Estimates, from a fitted model

For each compound: ML-estimated modulus of compression [GPa]; ML-estimated θ_D [kelvins]; ML-estimated mean atomic volume [Å³]; ML-estimated formation energy [eV/atom]
Rh$_2$Ir$_2$O$_7$ (rhodium iridium oxide) [Fd$\bar{3}$m] = 267, 425, 10.67, -0.88
Nb2Ga2C = 166, 413, 14.62, -0.49
Bi$_6$Zn$_3$La$_4$Sr$_{10}$O$_{10}$ = 61, 241, 23.3, -2.25
VHO$_2$ = 131, 592, 8.69, -2.04
KSi$_2$PO$_6$ = 42.4, 426, 14.16, -2.79
Zr$_{4.85}$Ge$_{0.15}$C$_4$O = 213, 628, 13.00, -1.47
intermetallic NiMo$_2$ = 260, 440, 13.94, -0.04
HRhS$_2$ = 82, 336, 14.84, -0.40
SmNaP$_4$S$_{12}$ = 22.7, 228, 24.1, -0.73
VH5CN2O3 = 28.7, 368, 9.37, -0.94
LuAu$_2$As$_2$ (lutetium gold arsenide) = 100, 189, 19.93, -0.57
La$_2$Hf$_2$Te$_7$ (lanthanum hafnium telluride) [Fd$\bar{3}$m] = 46.3, 184, 31.3, -1.32
AlY$_3$Ge$_2$O$_{10}$ = 151, 525, 12.55, -3.22
Sb$_3$N = 50.0, 223, 24.0, 0.16
Ge$_{0.92}$Al$_{0.08}$O$_{1.984}$H$_{0.019}$ = 83, 446, 12.61, -2.02
TiIn2Ni2 = 125, 298, 16.21, -0.34
osmium(VI) oxide = 188, 381, 12.65, -0.96
CuMnS$_2$ (copper manganese sulfide) = 71, 267, 18.27, -0.63
GaI$_6$Ni$_3$O$_{21}$Y = 51, 302, 14.21, -0.98
Mn15Ge26 [I-42d] = 90, 384, 14.92, -0.09
intermetallic AlVFeNi = 184, 468, 12.15, -0.31
intermetallic Re$_{0.9}$Pt$_{0.1}$ = 366, 401, 14.67, -0.13
Mn$_3$Ge$_2$ (manganese germanide) = 90, 386, 14.09, -0.19
Mn$_2$InN (manganese indium nitride) [P6$_3$/mmc] = 102, 331, 13.45, -0.33